Machine-learning estimates (not calculations):

- CuIn$_{3}$Tl$_{3}$Np$_{4}$RbSe$_{12}$ (P2$_{1}$/c, monoclinic): ML-r2SCAN+rVV10 shifted to the HSE06 gap refractive index at 589 nm (along c) 3.25
- Pb$_{3}$Hg$_{3}$Am$_{2}$O$_{12}$ (P3$_{2}$21, trigonal): ML-r2SCAN cohesive energy with spin-orbit coupling 3.64 eV/atom
- Ir$_{4}$Nb$_{3}$La (P4/mmm, tetragonal): ML-r2SCAN mean sound speed 2.40 km/s
- Al$_{2}$CaSrO$_{5}$ (Pbca, orthorhombic): ML-r2SCAN hole mass (along c) 7.9 m_e
- PdCaBaO$_{3}$ (Fmmm, orthorhombic): ML-r2SCAN zero point energy 49.7 meV/atom
- Co$_{3}$Fe$_{4}$Sc (P4/mmm, tetragonal): ML-r2SCAN lead of parallel spins over the best other order 106 meV per magnetic atom
- RhPoAt (P4$_{2}$/mmc, tetragonal): ML-r2SCAN+rVV10 reflectance (550 nm) 46.5 %
- tetragonal ZnF$_{2}$(100) on top of trigonal CaMg$_{2}$As$_{2}$(0001): ML-r2SCAN+rVV10 shortest distance across 1.89 Å